Machine-learning estimates, not calculations

ML-DFT (r2SCAN) run on nickel monosilicide (space group Pnma), vacancy-assisted diffusion of substitutional cobalt on silicon sites, orthorhombic finished: migration barrier = 1.8 eV
estimated hybrid DFT (HSE06) run on zinc selenide (space group F-43m), C(i) diffusion, zinc-blende, 2+ charge state finished: migration barrier = 0.99 eV